Properties predicted by machine learning for materials that may not exist.

V2GeMoSe8 [No. 4] was studied in ML-r2SCAN+U+rVV10 (remark: without LO-TO splitting), where its ω_max(Γ) equals 357 cm⁻¹.